# Approximate values from a learned model for known or invented materials

Compound	Space group	Functional	Absorption of a small sphere in water (700 to 1350 nm) [μm²/μm³]
Ti2Nb6PtRh	Pm-3m	ML-DFT-r2SCAN	2.80